Rough figures, taken from calculations and perturbed at random.

For vacancy-assisted diffusion of substitutional Ge on W sites in bcc W, we find the approximate r2SCAN vacancy formation energy to be 3.25 eV.
For a system consisting of vacancy-assisted diffusion of substitutional Co on Ni sites in fcc Ni, the approximate r2SCAN vacancy formation energy is about 1.51 eV.
Note that the approximate r2SCAN vacancy formation energy for vacancy-assisted diffusion of substitutional Al on Ni sites in fcc Ni is about 1.35 eV.
The value we adopt for the approximate r2SCAN vacancy formation energy of W migration by the vacancy mechanism in Au (Fm-3m, fcc, on Au's site, paired with a vacancy of Au) is 0.7 eV.
The approximate r2SCAN data give the vacancy formation energy for vacancy-assisted diffusion of substitutional Co on Ir sites in fcc Ir as 1.1 eV.
Density functional theory with approximate r2SCAN puts the vacancy formation energy for vacancy-assisted diffusion of substitutional Ta on Nb sites in bcc Nb at 3.05 eV.
Approximate r2SCAN vacancy formation energy for vacancy-assisted diffusion of substitutional Cu on Rh sites in fcc Rh: about 2.09 eV.
We consider vacancy-assisted diffusion of substitutional Sn on Ir sites in fcc Ir, for which the approximate r2SCAN vacancy formation energy is 1.45 eV.
Result for vacancy-assisted diffusion of substitutional Ta on Mo sites in bcc Mo, approximate r2SCAN level, vacancy formation energy: about 3.0 eV.
Applied to Nb migration by the vacancy mechanism in W (Im-3m, bcc, on W's site, paired with a vacancy of W), approximate r2SCAN gives the vacancy formation energy as about 3.7 eV.
If you need the vacancy formation energy for vacancy-assisted diffusion of substitutional Ti on Mo sites in bcc Mo, approximate r2SCAN gives 3.43 eV.
The approximate r2SCAN data give the vacancy formation energy for vacancy-assisted diffusion of substitutional Ga on Nb sites in bcc Nb as 2.88 eV.
Estimated vacancy formation energy for vacancy-assisted diffusion of substitutional vanadium on W sites in bcc W (approximate r2SCAN): 4.31 eV.
Using approximate r2SCAN, we find that the vacancy formation energy for Ru migration by the vacancy mechanism in Pt (Fm-3m, fcc, on Pt's site, paired with a vacancy of Pt) (remark: The final single points moved r2SCAN's barrier by -0.27 eV, so it depends on the k-points, or on which electronic state a run finds) is 0.53 eV.
